Neural-network predictions for known or invented materials (not simulated directly):

Compound	Symmetry	Functional	Bulk modulus [GPa]
Hg2Al3Ba	#191	ML-r2SCAN meta-GGA	57